Within ML-r2SCAN with HSE06 band edges, Au₃In in contact with GaSb(110) (remark: this method failed a lab check) is found to have a hole barrier of 0.09 eV.

Within ML-r2SCAN+U+rVV10, triclinic Cl₈Cs₃CuHgRb (space group P-1) is found to have a Curie Weiss temperature of -11 K.

Within ML-r2SCAN with HSE06 band edges, Nb_Ba in monoclinic Ba₄Nb₂O₉ (space group P2₁/c) (at the chemical potential limit most favorable to the defect) (remark: further charges may be stable) is found to have a formation energy with Fermi level at valence band top (charge +1) of -1.13 eV.

Within ML-r2SCAN, cubic CuF (space group Pa-3) is found to have an elastic constant (C44) of 15.2 GPa.

Within ML-r2SCAN, tetragonal Si₂UZn₂ (space group I4/mmm) is found to have an elastic constant (C66) of 53.6 GPa.

tetragonal Co₂P₂Sr (space group I4/mmm) was studied in ML-r2SCAN, where its interband ε2 (2 eV) equals 9.9.

tetragonal CsGaMo₄Na₂O₁₅ (space group I-4m2) was studied in ML-r2SCAN, where its hole mass (in the ab plane) equals 14.7 m_e.

ScTi2NiAg2Al3 (space group Amm2) was studied in ML-r2SCAN, where its plasmonic quality −ε1/ε2 at 633 nm equals 0.09.

tetragonal Ge₂La₂Mg (space group P4/mbm) was studied in ML-r2SCAN, where its cohesive energy equals 4.35 eV/atom.

Within ML-r2SCAN with spin–orbit coupling, triclinic C₁₈H₁₃Br₂NO₃ (space group P-1) is found to have a conduction spin splitting coefficient α of 0.0000 eV Å.

Within ML-r2SCAN, cubic Ag₃Ni₄O₁₂Y (space group Im-3) is found to have a magnon bandwidth of 801 meV.

Within ML-r2SCAN, rhombohedral O₆₄PaSr₂₄V₁₅ (space group R3m) is found to have a distance to the next valence band of its spin of 0.002 eV.

orthorhombic MoO (space group Cccm) was studied in ML-r2SCAN+U shifted to the HSE06 gap, where its refractive index at 589 nm (along c) equals 3.61.

trigonal BrCl₂Na₃ (space group P-3m1) was studied in ML-r2SCAN+rVV10 shifted to the HSE06 gap, where its onset of direct absorption at 10 per μm equals 6.82 eV.

monoclinic Hg₂In₈Pd (space group C2/m) was studied in ML-r2SCAN, where its interband ε2 (1.25 eV) equals 50.0.

Within ML-r2SCAN, hexagonal CaO₇P₂Zn (space group P6₃/mmc) is found to have an electron density of states mass of 0.53 m_e.

Within ML-r2SCAN+rVV10, cubic Fe(100) grown on hexagonal NiSb(10-10) is found to have a contact potential of -0.90 eV.

Ba4ZrAs4 (space group P42/nmc) was studied in ML-r2SCAN+rVV10, where its elastic constant (C44) equals 13.2 GPa.

hexagonal GaGePtY (space group P6₃mc) was studied in ML-r2SCAN, where its plasmonic quality −ε1/ε2 at 633 nm equals 0.03.

ScNiAs (space group P-6m2) was studied in ML-r2SCAN, where its spin polarisation of current equals 16 %.

Within ML-r2SCAN, monoclinic Ir₃MnO₁₄Ra₃ (space group Cm) is found to have a states at Fermi level of 0.318 per eV per atom.

Within ML-r2SCAN+rVV10, MgBaTe2 (space group P3m1) (at 300 K) is found to have a lattice thermal conductivity (c) of 2.44 W/(m K).

CaMnRuW2 (space group I-4m2) was studied in ML-r2SCAN, where its log moment slope with log volume equals 1.46.

rhombohedral GdKSe₂ (space group R-3m) was studied in ML-r2SCAN+rVV10, where its predicted least direct gap slope with log volume equals 1.77 eV.

orthorhombic CaNNa (space group Pnma) was studied in ML-r2SCAN, where its predicted gap slope with log volume equals -4.92 eV.

Within ML-r2SCAN, cubic Ba₂H₆LiRe (space group Fm-3m) is found to have a distance to the next valence band of 0.005 eV.

SrMg3Si2 (space group P63/mmc) was studied in ML-r2SCAN, where its permittivity at 633 nm (ε2) equals 21.9.

Within ML-r2SCAN, Sc4Mg3Al (space group P4/mmm) is found to have an interband ε2 (1.5 eV) of 25.1.

Rb3CaHg2F9 (space group P-3m1) was studied in ML-r2SCAN shifted to the HSE06 gap, where its predicted onset above band gap equals 1.034 eV.

trigonal As₂Cr₂Sr (space group P-3m1) was studied in ML-r2SCAN, where its lowest plasma frequency equals 1.27 eV.

orthorhombic InNi₄Os₇Pt₆ (space group Pmma) was studied in ML-r2SCAN, where its net moment equals 0.000 μB per atom.

trigonal HfTe₆V₃ (space group P-31m) was studied in ML-SCAN, where its largest atomic moment equals 2.30 μB.